Approximate values: calculated results with some random noise added.

This section concerns the Al0.6875Ga0.3125As0.5625Sb0.4375/InAlAs (In fraction 0.0625) interface, (001) orientation, at the in-plane lattice constant of InP, whose electron barrier from the first layer into the second in approximate HSE06 with spin–orbit coupling is -0.4 eV.
Note that the approximate dielectric-dependent hybrid with spin–orbit coupling electron barrier from the first layer into the second for Sr0.5Ca0.5Zr0.5Ti0.5O3/KTaO3 on KTaO3(001) (remark: this method failed a lab check: barrier for electrons) is -0.81 eV.
Property: electron barrier from the first layer into the second; system: GaAs0.875P0.125/In0.5625Al0.4375P on GaAs(001); approximate HSE06 with spin–orbit coupling value: about -0.08 eV.
In approximate HSE06 with spin–orbit coupling, the electron barrier from the first layer into the second associated with the AlGaSb (Al fraction 0.5)/Al0.125Ga0.875As0.3125Sb0.6875 interface, (001) orientation, at the in-plane lattice constant of GaSb is about -0.63 eV.
In approximate dielectric-dependent hybrid with spin–orbit coupling, the electron barrier from the first layer into the second associated with the CaHfO3/LaGa0.25Sc0.75O3 interface, (001) orientation, at the in-plane lattice constant of CaHfO3 (remark: this method failed a lab check: barrier for electrons) is 0.48 eV.
What does approximate HSE06 with spin–orbit coupling give for the electron barrier from the first layer into the second of the Zn0.625Mg0.375S0.125Se0.875/ZnS0.125Se0.8125Te0.0625 interface, (001) orientation, at the in-plane lattice constant of GaAs? 0.00 eV.
Approximate HSE06 with spin–orbit coupling predicts the electron barrier from the first layer into the second for the AlGaN (Al fraction 0.875)/AlGaN (Al fraction 0.125) interface, (0001) orientation, at the in-plane lattice constant of AlN to be about -0.95 eV.
For the electron barrier from the first layer into the second for the β-(Al0.75In0.25)2O3/β-(Al0.125Ga0.875)2O3 interface, (001) orientation, at the in-plane lattice constant of β-Al0.25Ga1.75O3, the approximate dielectric-dependent hybrid with spin–orbit coupling value is about -0.39 eV.
For the KTaO3/YSc0.5Lu0.5O3 interface, (001) orientation, at the in-plane lattice constant of KTaO3 (remark: this method failed a lab check: barrier for electrons), the electron barrier from the first layer into the second expected from approximate dielectric-dependent hybrid with spin–orbit coupling is 3.13 eV.
For the InGaAs (In fraction 0.625)/InAlAs (In fraction 0.375) interface, (001) orientation, at the in-plane lattice constant of In0.375Al0.625As, we find the approximate HSE06 with spin–orbit coupling electron barrier from the first layer into the second to be about 0.75 eV.
Entry for the InAs/InAsP (P fraction 0.1875) interface, (001) orientation, at the in-plane lattice constant of GaSb: approximate HSE06 with spin–orbit coupling electron barrier from the first layer into the second = about 0.11 eV.
The approximate HSE06 with spin–orbit coupling functional places the electron barrier from the first layer into the second for the Si0.875Ge0.0625Sn0.0625/SiGe (Ge fraction 0.40625) interface, (001) orientation, at the in-plane lattice constant of Ge at about 0.33 eV.
The approximate HSE06 with spin–orbit coupling data give the electron barrier from the first layer into the second for the InAlP (In fraction 0.375)/AlGaAs (Al fraction 0.4375) interface, (001) orientation, at the in-plane lattice constant of GaAs as about 0.27 eV.
Note that the approximate HSE06 with spin–orbit coupling electron barrier from the first layer into the second for Si0.8125Ge0.1875/Si0.96875Sn0.03125 on Si0.5Ge0.5(001) is 0.0 eV.
The approximate HSE06 with spin–orbit coupling functional places the electron barrier from the first layer into the second for Cd0.5Mg0.5Te/MgTe on Cd0.125Mg0.875Te(001) at about 0.44 eV.
The approximate HSE06 with spin–orbit coupling number for the electron barrier from the first layer into the second of the GaAs/AlAs0.625P0.0625Sb0.3125 interface, (001) orientation, at the in-plane lattice constant of GaAs is -0.1 eV.
With approximate dielectric-dependent hybrid with spin–orbit coupling, the electron barrier from the first layer into the second for the NaSbO3/Sr0.5Ca0.5TiO3 interface, (001) orientation, at the in-plane lattice constant of Sr0.5Ca0.5TiO3 (remark: this method failed a lab check: barrier for electrons) is 0.98 eV.
